Values estimated by a neural network for known or invented materials:

Cu6Ni5Te2P3Se12 (P1) | ML-r2SCAN | B0: 72 GPa
BeGa₄As₄Te (Imm2) | ML-r2SCAN | B0: 68 GPa